These calculated values have been blurred a little, so none is exact

With approximate HSE, we obtain for Sc on the Hf site paired with Ta on the Hf site (ScHf–TaHf) in ferroelectric orthorhombic HfO2 a (1+/0) donor level above the valence band of 0.55 eV. With approximate HSE, we obtain for O on the C site paired with a vacant C site (OC–VC) in 4H-SiC a (4+/2+) transition level above the valence band of 0.65 eV. Calculations on Ga on the Hf site paired with Ti on the Hf site (GaHf–TiHf) in HfZrO4 in #7 (chemically ordered alloy) with approximate HSE yield a (2-/3-) triple acceptor level above the valence band of 5.53 eV. Calculations on In on Ga's site next to N on O's site in beta-Ga2O3 in C2/m with approximate HSE yield a (0/1-) acceptor level above the valence band of 2.16 eV. With approximate HSE, we obtain for Y on Al's site next to Zn on Al's site in alpha-Al2O3 in R-3c a (1+/0) donor level above the valence band of 0.51 eV. Calculations on N on the O site paired with Y on the La site (NO–YLa) in hexagonal La2O3 with approximate HSE (remark: the host may rearrange around N_O–Y_La(+3); the host may rearrange around N_O–Y_La(+2)) yield a (3+/2+) triple donor level above the valence band of 1.98 eV. Calculations on Ca on the Zr site paired with Ti on the Zr site (CaZr–TiZr) in m-ZrO2 with approximate HSE (remark: the host may rearrange around Ca_Zr–Ti_Zr(0)) yield a (0/2-) transition level above the valence band of 1.06 eV.